{"compound": "Pd8Cu", "space_group": "I4/mmm", "method": "ML-r2SCAN meta-GGA", "formation energy [eV per atom]": -0.03}
{"compound": "Ag2CrSe2F", "space_group": "Pmmn", "method": "ML-r2SCAN meta-GGA", "formation energy [eV per atom]": -0.84}
{"compound": "TaTi2NbC3N", "space_group": "I-4m2", "method": "ML-r2SCAN meta-GGA", "formation energy [eV per atom]": -1.07}
{"compound": "Mn4O3F5", "space_group": "Imm2", "method": "ML-r2SCAN+U", "formation energy [eV per atom]": -2.46}